crystal; symmetry; method; remark; result
MnW3(2 2 1) surface; Pm-3n; ML-r2SCAN meta-GGA; -; specific surface energy 3.30 J m⁻²
Ta4Na3KSi8O28; P1; ML-r2SCAN meta-GGA; -; modulus of elasticity in shear 49 GPa
V4Ba4O11; Cmmm; ML-r2SCAN meta-GGA; -; bulk modulus B0 128 GPa
amorphous In19.2Zn13.1Sn6.5Hf2O59.1; -; ML-r²SCAN+rVV10; a learned potential made the glass; energy of formation -1.84 eV per atom
a-Al2O3 with a Mn3Sr overlayer; -; ML-r2SCAN meta-GGA; "a learned potential made the glass; this method failed a lab check"; metal gate effective work function 3.27 eV
MoTiSe2O2; P-6m2; ML-DD-RSH-CAM with spin-orbit coupling; -; estimated VBM–CBM gap 0.65 eV
MoNbSr2O6; P2_1/c; ML-r2SCAN meta-GGA; -; bulk modulus B0 172 GPa
NaSiON; Pna21; ML-r2SCAN meta-GGA; -; estimated VBM–CBM gap 4.61 eV